{"formula": "junction between KNb0.5Sb0.5O3 and Ba0.5Ca0.5TiO3, pseudomorphic on NdScO3(001)", "xc": "an ML model of a dielectric-dependent hybrid + spin-orbit coupling", "remark": "this method failed a lab check", "conduction band offset ΔEc (positive if lower in KNb0.5Sb0.5O3) [eV]": -0.51}
{"formula": "junction between SrHfO3 and LaLu0.75Y0.25O3, pseudomorphic on SrZr0.5Sn0.5O3(001)", "xc": "an ML model of a dielectric-dependent hybrid + spin-orbit coupling", "remark": "this method failed a lab check", "conduction band offset ΔEc (positive if lower in SrHfO3) [eV]": 1.01}
{"formula": "junction between YAl0.25In0.75O3 and NaSbO3, pseudomorphic on KTa0.25Nb0.75O3(001)", "xc": "an ML model of a dielectric-dependent hybrid + spin-orbit coupling", "remark": "this method failed a lab check", "conduction band offset ΔEc (positive if lower in YAl0.25In0.75O3) [eV]": -3.02}
{"formula": "PbTiO3/K0.5Ag0.5Nb0.5Sb0.5O3 on LSAT(001)", "xc": "an ML model of a dielectric-dependent hybrid + spin-orbit coupling", "remark": "this method failed a lab check", "conduction band offset ΔEc (positive if lower in PbTiO3) [eV]": 0.72}
{"formula": "junction between β-Al0.25In0.25Ga1.5O3 and β-(Al0.375Ga0.625)2O3, pseudomorphic on β-Al1.25In0.25Ga0.5O3(−201)", "xc": "an ML model of a dielectric-dependent hybrid + spin-orbit coupling", "remark": "this method failed a lab check", "conduction band offset ΔEc (positive if lower in β-Al0.25In0.25Ga1.5O3) [eV]": 0.50}
{"formula": "junction between LaGaO3 and BaHf0.75Sn0.25O3, pseudomorphic on CaHfO3(001)", "xc": "an ML model of a dielectric-dependent hybrid + spin-orbit coupling", "remark": "this method failed a lab check", "conduction band offset ΔEc (positive if lower in LaGaO3) [eV]": 0.33}
{"formula": "junction between β-(In0.25Ga0.75)2O3 and β-Al0.25In0.25Ga1.5O3, pseudomorphic on β-Al0.5Ga1.5O3(010)", "xc": "an ML model of a dielectric-dependent hybrid + spin-orbit coupling", "remark": "this method failed a lab check", "conduction band offset ΔEc (positive if lower in β-In0.5Ga1.5O3) [eV]": 0.52}
{"formula": "junction between β-(Al0.125Ga0.875)2O3 and β-Al0.5In0.5GaO3, pseudomorphic on β-AlGaO3(010)", "xc": "an ML model of a dielectric-dependent hybrid + spin-orbit coupling", "remark": "this method failed a lab check", "conduction band offset ΔEc (positive if lower in β-Al0.25Ga1.75O3) [eV]": -0.46}